ML-r²SCAN gives PdSiSe3(211) in P4/m, tetragonal an E_vac − E_VBM of 5.8 eV. ML-r²SCAN predicts that Ba3GeO(11-20) in R-3m, rhombohedral has an E_vac − E_VBM of 1.7 eV.